ML-r2SCAN+rVV10 predicts that the Pd(001)–litharge-type SnO(001) interface (remark: this method failed a lab check) has an ideal work of separation of 2.36 J/m².

ML-r2SCAN+rVV10 gives C16H14CdN6S4 in P-1 an incompressibility of 13.8 GPa.

ML-r2SCAN gives Sc₅Si₃ on Si(100), with Er segregated at the interface a γ_int of 0.51 J/m².

ML-r2SCAN gives Ba6La2Hf6Re3N21 in Cm a static dielectric constant of 38.5.